At the ML-r²SCAN level, BeCdGa4Si2P8 (space group P2_12_12_1, No. 19) shows an ε_elec from r2SCAN of 9.5. According to ML-PBEsol with spin–orbit coupling, Zr17Sb7O15 (space group I4/mcm) has an intrinsic resistivity at 300 K of 84 μΩ cm. According to ML-HSE06, Nb2O4S (space group R-3m, No. 166) has a predicted band gap of 1.65 eV. At the ML-RPBE level, the Al3IrPd5Pt2(10-10) surface (space group P-3m1, No. 164) shows a ΔE_Cl (RPBE) of -1.04 eV. At the ML-r²SCAN with HSE06 band edges level, F on O's site in Sr2YSbO6 (space group P21/c) (in the growth that favours it most) (remark: further charges may be stable) shows a formation energy ΔEf with the Fermi level at the center of the bandgap of 0.68 eV. According to ML-r²SCAN with HSE06 band edges, TiB on AlSb(001) (remark: this method failed a lab check) has a Schottky barrier height for electrons of 0.97 eV. At the ML-r²SCAN+U level, Sr2ZnO3 (space group Immm, No. 71) shows a modulus of rigidity of 53 GPa. According to ML-r²SCAN+rVV10 with HSE06 band edges, a film of I-4 Cu2ZnGeTe4(001) on Pnma SrZrO3(010), lattice match 2 has a band offset VBM(Cu2ZnGeTe4) − VBM(SrZrO3) of 2.56 eV. At the ML-r²SCAN level, Rh3IrP4Te4 (space group R3) shows a ΔEf of -0.60 eV per atom. At the ML-r²SCAN level, amorphous Sb0.58N0.42 (2.952 g/cm3) (remark: a learned potential made the glass) shows an ε(0) of 23.3. According to ML-r²SCAN, AgLiBaZnF6 (space group F-43m) has a κL (avg., isotopically pure, 300 K, r2SCAN-BTE) of 1.23 W/m-K. At the ML-r²SCAN+rVV10 level, BaGdCuSe3 (space group Cmcm, No. 63) (temperature: 300 K) shows a lattice thermal conductivity κl in the absence of isotopic disorder of 2.13 W/m-K. At the ML-HSE06 level, amorphous Ge0.22Se0.29S0.49 (remark: a learned potential made the glass) shows a predicted electronic band gap ignoring tail states of 2.84 eV. According to ML-r²SCAN+rVV10, amorphous Ta0.59Ti0.22Bi0.14Hf0.05O2.225 (remark: a learned potential made the glass) has a formation energy per atom (E_form) of -2.95 eV per atom. According to ML-HSE06 with spin–orbit coupling, a Cd0.3125Zn0.6875Se/Zn0.8125Cd0.125Mg0.0625Se heterostructure grown on Zn0.75Cd0.25Se(001) (remark: this method failed a lab check) has a band offset VBM(Zn0.6875Cd0.3125Se) − VBM(Zn0.8125Cd0.125Mg0.0625Se) of 0.06 eV. At the ML-DD-r²SCANH with spin-orbit coupling level, BeMgGe2P4 (space group I-4, No. 82) shows a predicted band gap of 1.85 eV. At the ML-r²SCAN level, the HfZr2TiN4(111) surface (space group P4/mmm, No. 123) shows a surface formation energy of 2.02 J m-2. At the ML-HSE06 level, KTa(PO4)2 (space group P-3) shows a ΔEf of -2.57 eV per atom. According to ML-r²SCAN+rVV10, bilayer LuOBr (remark: this method failed a lab check) has an ideal work of separation of 0.272 J m-2. At the ML-r²SCAN on a learned potential's paths level, Te vacancy migration in iron(II) telluride (space group Pnma, No. 62) (path: the easiest) shows an Em of 0.98 eV. According to ML-r²SCAN, SnGaTaO6 (space group P4_2nm, No. 102) (temperature: 300 K) has a lattice thermal conductivity κl in the absence of isotopic disorder of 12.8 W/m-K. According to ML-r²SCAN+rVV10, F-43m AlAs(100) covered by C2/c SrAl4O7(100) (remark: this method failed a lab check) has a work of separation W_sep of 1.31 J m-2. At the ML-r²SCAN and r²SCAN+rVV10 level, Ge4TeO3 (space group P222_1, No. 17) shows a static dielectric constant ε0 of 20.7. At the ML-HSE06 level, CaCo3Ga2 (space group P321, No. 150) shows a predicted band gap of 0.00 eV. According to ML-r²SCAN, TiGa2Si2 (space group I4/mmm) has an intrinsic resistivity at 300 K of 21.9 μΩ cm. At the ML-r²SCAN level, PtRe on top of a-HfO2 (remark: a learned potential made the glass; this method failed a lab check) shows an effective metal work function of 4.62 eV. At the ML-r²SCAN level, the strontium oxide(10-10) surface (space group P6_3/mmc, No. 194) shows a surface formation energy of 0.83 J m-2. According to ML-r²SCAN+rVV10, Mg8Zn4Te3P4Se3 (space group P-1, No. 2) has a predicted band gap of 1.85 eV. At the ML-r²SCAN+rVV10 level, a film of Al(111) on Na2O(111) (remark: this method failed a lab check) shows a work of separation W_sep of 0.47 J m-2. At the ML-r²SCAN level, amorphous Fe0.61Zr0.11Si0.14P0.14 (remark: a learned potential made the glass) shows a mass density ρm of 6.68 g/cm³. According to ML-r²SCAN+rVV10, bilayer ZrOSe (remark: this method failed a lab check) has an ideal work of separation of 0.329 J m-2. At the ML-r²SCAN and r²SCAN+rVV10 level, Se2S7 (space group P-1, No. 2) shows a static dielectric constant ε0 of 5.87.